Q: What does ML-r2SCAN on a learned potential's paths give for Sn vacancy diffusion in MoSn$_2$ [I4/mmm, #139] (path: the easiest)?
A: The migration barrier is 0.7 eV.

Task: estimate the ML-HSE06 on a learned potential's paths result for $\mathrm{Ca_{i}}$ diffusion in Li$_2$CaNiS$_3$ [R3m, #160] (ion charge: 1, path: the easiest).
Answer: migration barrier 0.8 eV